Surrogate-model predictions

Q: What does ML-predicted r2SCAN+rVV10 give for V3B4(001) on a NdTe(100) substrate?
A: The interface separation energy is 2.23 J/m².

Task: estimate the ML-predicted r2SCAN+rVV10 result for I4/m Nb5Te4(100) on Fm-3m PbF2(111) (remark: this method failed a lab check: work of separation).
Answer: interface separation energy 0.51 J/m²

Q: What does ML-predicted r2SCAN+rVV10 give for Ti2N(110) on a VTc(100) substrate?
A: The interface separation energy is 5.93 J/m².

Task: estimate the ML-predicted r2SCAN+rVV10 result for C2/m Ni3Sn4(100) on P63/mmc Pt2Si3(0001).
Answer: interface separation energy 2.78 J/m²

Q: What does ML-predicted r2SCAN+rVV10 give for WN(0001) on a monoclinic BiVO4(110) substrate (remark: this method failed a lab check: work of separation)?
A: The interface separation energy is 2.31 J/m².

Task: estimate the ML-predicted r2SCAN+rVV10 result for Co2MnSi(111) on a Sc5Ge3(0001) substrate.
Answer: interface separation energy 3.66 J/m²

Task: estimate the ML-predicted r2SCAN+rVV10 result for Pm-3m NiAl(110) on Fm-3m Ni(111).
Answer: interface separation energy 4.08 J/m²

Q: What does ML-predicted r2SCAN+rVV10 give for Pd(100) on a MnPt(001) substrate?
A: The interface separation energy is 5.12 J/m².